Learned estimates of DFT results for possibly hypothetical materials (not simulated directly).

[ML-r²SCAN] Al3Mn on amorphous ZrO2 (remark: a learned potential made the glass; this method failed a lab check): effective metal work function = 3.61 eV
[ML-r²SCAN] crystalline W3CdC4 on amorphous ZrO2 (remark: a learned potential made the glass; this method failed a lab check): effective metal work function = 4.18 eV
[ML-r²SCAN] a-HfO2 with a largely disordered MoY metal gate (remark: a learned potential made the glass; this method failed a lab check): effective metal work function = 3.37 eV
[ML-r²SCAN] crystalline W3TaC4 on amorphous HfO2 with 4.5 O/nm² between them (remark: a learned potential made the glass; this method failed a lab check): effective metal work function = 4.34 eV
[ML-r²SCAN] a-Al2O3 with a LuPb metal gate, with 4.5 O/nm² at the interface (remark: a learned potential made the glass; this method failed a lab check): effective metal work function = 3.71 eV
[ML-r²SCAN] a-HfSiO4 with a crystalline MoTa metal gate (remark: a learned potential made the glass; this method failed a lab check): effective metal work function = 4.23 eV
[ML-r²SCAN] a-HfSiO4 with a Sr3Nb metal gate (remark: a learned potential made the glass; this method failed a lab check): effective metal work function = 3.64 eV
[ML-r²SCAN] a-HfO2 with a TiCa metal gate (remark: a learned potential made the glass; this method failed a lab check): effective metal work function = 3.26 eV
[ML-r²SCAN] a-ZrO2 with a crystalline Ni3Co metal gate (remark: a learned potential made the glass; this method failed a lab check): effective metal work function = 4.48 eV
[ML-r²SCAN] a-HfO2 with a crystalline Sc3Zr metal gate (remark: a learned potential made the glass; this method failed a lab check): effective metal work function = 3.43 eV
[ML-r²SCAN] a-HfSiO4 with a Hf3Ru metal gate (remark: a learned potential made the glass; this method failed a lab check): effective metal work function = 3.92 eV
[ML-r²SCAN] a-HfO2 with a Tl3Cr metal gate, with 2 O/nm² at the interface (remark: a learned potential made the glass; this method failed a lab check): effective metal work function = 4.27 eV